Approximate values: calculated results with some random noise added.

The approximate r²SCAN+rVV10 prediction for the work of separation of I4/mcm TlSe(100) on Cmme Pb2OClF(001) is 0.07 J/m².
If approximate r²SCAN+rVV10 is used for cubic ZnS (110) with a CsCl-type HoHg (110) overlayer (remark: this method failed a lab check: work of separation), the resulting work of separation is about 2.4 J/m².
With exchange and correlation described by approximate r²SCAN+rVV10, the work of separation for Ir(111) on HfGeO4(001) (scheelite structure) (remark: this method failed a lab check: a work of adhesion's change between two substrates) is 1.4 J/m².
With exchange and correlation described by approximate r²SCAN+rVV10, the work of separation for Cu(001) on LiYF4(101) (scheelite structure) (remark: this method failed a lab check: a work of adhesion's change between two substrates) is about 0.2 J/m².
Modelling tetragonal Nb3Si2 (100) with a L10 MnPt (110) overlayer with approximate r²SCAN+rVV10, one finds that the work of separation is about 3.99 J/m².
As for tetragonal Sr2TiO4 (001) with a rhombohedral LaCuO2 (01-12) overlayer, the work of separation with approximate r²SCAN+rVV10 comes out at 1.26 J/m².
Using approximate r²SCAN+rVV10, we find that the work of separation for P-3m1 PdTe2(0001) on Fm-3m Co2MnGa(111) is 4.3 J/m².
Result for Mn5Si3-type Y5Si3 (10-10) with an orthorhombic BaPd (010) overlayer, approximate r²SCAN+rVV10 level, work of separation: about 1.59 J/m².
[approximate r²SCAN+rVV10] The work of separation for trigonal Sm2O2S (01-11) with a tetragonal Nd2O2Te (102) overlayer is 0.8 J/m².
Next is half-Heusler VFeSb (110) with an orthorhombic LaYO3 (100) overlayer, where approximate r²SCAN+rVV10 puts the work of separation at about 2.4 J/m².
For Ir(001) on MoSi-ended Mo3Si(001) (A15 structure) (remark: this method failed its lab check), the work of separation at the approximate r²SCAN+rVV10 level of theory is about 4.8 J/m².
As for the Pt (001)–PtCoO2 (01−12) (delafossite structure) interface, the work of separation with approximate r²SCAN+rVV10 comes out at 2.25 J/m².
The approximate r²SCAN+rVV10 number for the work of separation of Immm Rb2PtS2(001) on Pnma Ca2Ge(001) is about 0.57 J/m².
In approximate r²SCAN+rVV10, the work of separation associated with cubic InAs (110) with a monoclinic Lu2SiO5 (10-1) overlayer is about 0.21 J/m².
For the work of separation for the Na (110)–BaF2 (111) (fluorite structure) interface (remark: this method failed a lab check: a work of adhesion's change between two substrates), the approximate r²SCAN+rVV10 value is 0.3 J/m².
